Estimates from a network trained on simulations for materials that may not exist

Ti8C3N4 (space group P4332), neutral vacancy on the nitrogen sublattice, N-rich / ML-r2SCAN+rVV10 / defect formation energy 3.70 eV
La3Ga5SiO14 (space group P3) / ML-TASK / estimated band gap 5.73 eV
Hg0.1875Mg0.8125S/Si0.46875Ge0.40625Sn0.125 heterojunction grown on GaAs(110) / ML-HSE06 + spin-orbit coupling (remark: this method failed a lab check) / hole barrier from the first layer into the second -2.25 eV
Ba8Ca3Pd4O19 (space group R-3m) / ML-r²SCAN / bulk modulus 100 GPa
CePdPb (space group F-43m) / ML-r²SCAN / energy of formation -0.78 eV per atom
KLa4AlO8 (space group Cmmm), (131) surface / ML-r²SCAN / ionization potential 4.92 eV
orthorhombic GeSe(100)/monoclinic Ga2O3(100) stack / ML-r2SCAN+rVV10 with HSE06 band edges / valence offset (film less substrate) 2.93 eV
(10-2) Cs2Fe(SeO4)2·6H2O surface (space group P21/c), from the bulk band edges / ML-r2SCAN+U / ionization potential 4.57 eV